compound	space group	case	functional	valence band maximum below the vacuum level [eV]
K2HgTe2	I-42d, No. 122	(110) face	ML-r2SCAN+rVV10	4.38